Estimated by a model fitted to DFT

compound, method, remark, ideal work of separation (W_sep) [J/m²]
Rh(001) deposited on LiYF4(101) (scheelite type), estimated r2SCAN+rVV10, this method failed a lab check: a work of adhesion's change between two substrates, 0.63